Properties predicted by machine learning for real and hypothetical materials (not calculations)

K4Tl3ScO8 (R-3m) by ML-r²SCAN + spin-orbit coupling -> SOC-induced valence-band spin splitting 0.0 meV